Output of a DFT surrogate for real and hypothetical materials:

Formula & Symmetry & Functional & R(633 nm) [%] \\
\hline
Al$_{25}$Zn$_{6}$Ir$_{7}$ & P4/nmm & ML-r²SCAN & 54.0 \\